PbCl2(001) (Pnma)/MgSe2(100) (Pa-3) heterojunction by ML-r²SCAN+rVV10 with HSE06 band edges → valence offset (film less substrate) -1.98 eV
trigonal La4BeS2O5 [P-3m1, #164] by ML-r2SCAN meta-GGA → hole mass 1.52 m_e
rhombohedral caesium chlorate (CsClO3) [R3m, #160] by ML-r2SCAN meta-GGA → estimated band gap 5.86 eV
triclinic AgIn2GaTe3Se2 [P1, #1] by ML-HSE06 hybrid DFT → estimated band gap 1.50 eV
Ir(001)/HfC(110) stack by ML-r²SCAN+rVV10 (remark: this method failed a lab check) → work of separation 5.45 J/m²
Pb(110)/SnS2 monolayer contact by ML-r²SCAN+rVV10 with HSE06 band edges (remark: this method failed a lab check) → electron barrier 0.16 eV
Zr in the Ta matrix (T = 600 K) by ML-r2SCAN meta-GGA → free energy of segregation to grain boundaries -0.53 eV
triclinic Ca2TiSnSi2O10 [P-1, #2], Co-on-Ca substitution by ML-r²SCAN with HSE06 band edges (remark: further charges may be stable) → transition level above valence band (+1/0) 1.82 eV